amorphous hafnium silicon yttrium oxide (Hf0.61Si0.24Y0.15O1.925)
functional: ML-r2SCAN+rVV10
remark: a learned potential made the glass
mass density: 7.15 g/cm^3

cubic ZrN(100) contact to rhombohedral AlF3(01-12)
functional: ML-r2SCAN+rVV10 with HSE06 band edges
remark: this method failed a lab check
Schottky barrier to the conduction band: 2.16 eV

amorphous Bi-In alloy (19 at.% In, balance Bi)
functional: ML-r2SCAN+rVV10
remark: a learned potential made the glass
mass density: 7.68 g/cm^3

TiCrHgS4 in P1
functional: ML-r²SCAN
bulk modulus: 36.6 GPa

Al6CuBa in P4/mmm
functional: ML-r²SCAN
predicted bandgap energy: 0.00 eV

C18H18Eu2N2O22 in P-1
functional: ML-r2SCAN+rVV10
hole effective mass: 12.7 m_0

Sb(0001) deposited on Ta2O5(110) (B-type pentoxide type)
functional: ML-r2SCAN+rVV10
remark: this method failed a lab check
work of separation W_sep: 0.41 J m-2

AlCdAsS (100) surface in Pna21
functional: ML-r²SCAN
γ_surf: 0.56 J m-2